Machine-learning estimates, not calculations

- monoclinic HfO2 (P21/c), nearest-neighbour configuration of P on the Hf sublattice and the K interstitial: surrogate HSE06 (remark: shallow levels aren't counted) energy of the +2/0 transition above the valence band top 3.81 eV
- α-Al2O3, Li on Al's site next to a vacancy of Al: surrogate HSE06 (remark: shallow levels aren't counted) ε(+2/+1) referenced to the valence band edge 0.47 eV
- alpha-quartz SiO2, interstitial O complexed with an interstitial vanadium atom: ML-hybrid DFT (HSE06) (remark: shallow levels aren't counted) transition level ε(0/-) measured from the VBM 4.6 eV
- monoclinic Ga2O3, substitutional lutetium on the gallium sublattice next to titanium at a gallium site: ML-HSE06 (remark: shallow levels aren't counted) +1/0 charge-state transition energy above the VBM 3.59 eV